Surrogate-model predictions

formula & case & functional & result \\
\hline
sinoite (disilicon dinitride oxide) & Vac_Si-S_O complex & surrogate DFT-HSE06 & E_bind (p-type limit, E_F = E_v, energy cost of separating the pair) 6.26 eV \\
zircon-type hafnium orthosilicate & In_Si-Al_Si complex & estimated DFT-HSE06 & E_bind (neutral pair from neutral constituents, energy cost of separating the pair) 0.47 eV \\
Si (silicon) & Cl_i-Zn_Si complex & estimated DFT-HSE06 & E_bind (n-type limit, E_F = E_c, energy cost of separating the pair) 1.44 eV \\
AlN (aluminum nitride) & Sc_Al-Sb_Al complex & estimated DFT-HSE06 & E_bind (Sb_Al^-2 + Sc_Al^0 -> (Sb_Al–Sc_Al)^-2, energy cost of separating the pair) 0.56 eV \\